Estimates, from a fitted model

Columns: ML-estimated refraction index; ML-estimated thermal conductivity k [W/mK]; ML-estimated volume per atom [Å³]; ML-estimated static dielectric constant
BaSiS3: 2.13 1.03 25.8 10.3
DySI: 2.25 1.75 32.8 9.4
BaMg2H4Br2O4 [P4mm]: 1.69 1.76 14.16 7.8
Li2SSe4: 2.59 1.02 22.6 10.8
CuH4Sr2(ClO2)2: 1.71 1.86 13.31 7.3
KTiF5: 1.47 1.61 15.01 8.7
Ca3P2: 2.71 3.87 27.0 13.9
Ca0.0775Mg0.2325Sr0.38Ba0.31F2: 1.46 1.43 14.92 9.8
Ca3Cu3Tb4Se12: 2.80 1.20 23.9 14.8
europous bromide: 1.83 1.02 31.8 7.9
K1.6Rb0.4Zn2S3O12: 1.57 1.45 13.77 6.6
Rb3MgPCO7: 1.56 1.08 15.10 6.6
HfTe6As6S5: 4.45 0.76 25.9 80
BiH3: 2.69 4.12 16.32 10.0
K2SClF5: 1.50 0.91 18.50 7.6
ScH3O3: 1.70 4.90 8.86 12.3